monoclinic AgGaGe$_2$O$_6$ (C2/c, #15), at 300 K | ML-r2SCAN | median speed (heat carriers) 1.82 km/s
monoclinic Ag$_2$Mg$_2$PdF$_8$ (C2/m, #12) | ML-r²SCAN+rVV10 shifted to the HSE06 gap | onset of direct absorption at 10 per μm 4.62 eV